# Neural-network predictions for materials that may not exist

[ML-r2SCAN+rVV10] Dy1 Nd3 P4 [Immm, #71] (remark: 4f levels left out): estimated band gap = 0.00 eV
[an ML model of a dielectric-dependent hybrid + SOC] Sr0.5Pb0.5Sn0.75Ti0.25O3/CaZrO3 on BiAl0.75Ga0.25O3(001) (remark: this method failed a lab check): hole barrier from the first layer into the second = 1.14 eV
[ML-DFT (r2SCAN)] Ga1 S3 Sc1 [P6_1, #169], (10-10) surface plane: adsorption energy of Cl by r2SCAN = -0.38 eV
[ML-HSE06 + SOC] Si0.03125Sn0.96875/GaSb on GaAs(110) (remark: this method failed a lab check): electron barrier from the first layer into the second = 0.38 eV